Properties predicted by machine learning for possibly hypothetical materials (not simulated directly):

melt-quenched amorphous Se-Sb-Te-Ge (24 at.% Sb, 8 at.% Te and 6 at.% Ge, balance Se) by ML-r²SCAN+rVV10 (remark: a learned potential made the glass) -> Young's modulus (Y) 18.2 GPa
melt-quenched amorphous TiCaON (30.3 at.% Ti, 12.4 at.% Ca, 25.8 at.% O and 31.5 at.% N) by ML-r²SCAN+rVV10 (remark: a learned potential made the glass) -> Young's modulus (Y) 126 GPa
melt-quenched amorphous AlSiYBON (28.6 at.% Al, 7.9 at.% Si, 4 at.% Y, 3.5 at.% B, 28 at.% O and 28 at.% N) by ML-r²SCAN+rVV10 (remark: a learned potential made the glass) -> Young's modulus (Y) 172 GPa
melt-quenched amorphous C-La (3 at.% La, balance C, 3.235 g/cc) by ML-r²SCAN+rVV10 (remark: a learned potential made the glass) -> Young's modulus (Y) 683 GPa
melt-quenched amorphous Se-Ge-Sb (26 at.% Ge and 13 at.% Sb, balance Se) by ML-r²SCAN+rVV10 (remark: a learned potential made the glass) -> Young's modulus (Y) 19.0 GPa
melt-quenched amorphous Ga-K-O (cation ratio Ga:K = 90:10) by ML-r²SCAN+rVV10 (remark: a learned potential made the glass) -> Young's modulus (Y) 96 GPa
melt-quenched amorphous Se-Ge-Si (37 at.% Ge and 6 at.% Si, balance Se) by ML-r²SCAN+rVV10 (remark: a learned potential made the glass) -> Young's modulus (Y) 23.3 GPa
amorphous Mo59Ti29Co12 by ML-r²SCAN (remark: a learned potential made the glass; the modulus is about 15% above a fully relaxed glass's) -> Young's modulus (Y) 131 GPa
melt-quenched amorphous Si-In-S (33 at.% In and 17 at.% S, balance Si) by ML-r²SCAN+rVV10 (remark: a learned potential made the glass) -> Young's modulus (Y) 66 GPa
amorphous Zn42Zr30Sn28 oxide by ML-r²SCAN+rVV10 (remark: a learned potential made the glass) -> Young's modulus (Y) 119 GPa
melt-quenched amorphous Ge-Se-Sn (30 at.% Se and 12 at.% Sn, balance Ge) by ML-r²SCAN+rVV10 (remark: a learned potential made the glass) -> Young's modulus (Y) 50.2 GPa
melt-quenched amorphous Si0.289C0.711:H (10 at.% H, 2.766 g/cc) by ML-r²SCAN+rVV10 (remark: a learned potential made the glass) -> Young's modulus (Y) 275 GPa
melt-quenched amorphous Si-La-Al-O (cation ratio Si:La:Al = 85:11:4) by ML-r²SCAN+rVV10 (remark: a learned potential made the glass) -> Young's modulus (Y) 65 GPa
melt-quenched amorphous S-Ge-Ga-Te (31 at.% Ge, 22 at.% Ga and 11 at.% Te, balance S) by ML-r²SCAN+rVV10 (remark: a learned potential made the glass) -> Young's modulus (Y) 44.5 GPa
melt-quenched amorphous SiAlON (34.7 at.% Si, 8.1 at.% Al, 8.6 at.% O and 48.6 at.% N) by ML-r²SCAN+rVV10 (remark: a learned potential made the glass) -> Young's modulus (Y) 233 GPa
melt-quenched amorphous aluminum potassium zirconium boron oxide (Al0.55K0.19Zr0.19B0.07O1.405) by ML-r²SCAN+rVV10 (remark: a learned potential made the glass) -> Young's modulus (Y) 83 GPa